Estimated by a model fitted to DFT

[ML-HSE06] polar orthorhombic HfO2, substitutional silicon on the oxygen sublattice paired with strontium in place of one hafnium atom: binding energy for all-neutral constituents = 5.07 eV